Surrogate-model predictions

4H-SiC in P63mc, Cl_C-La_Si pair; ML-HSE06; binding energy for E_F pinned at the valence band's top: 0.88 eV
monoclinic HfO2, complex of a Lu_Hf substitution and substitutional Sn on the Hf sublattice; estimated HSE06 (remark: shallow levels aren't counted); +1/0 level below the conduction band minimum: 5.45 eV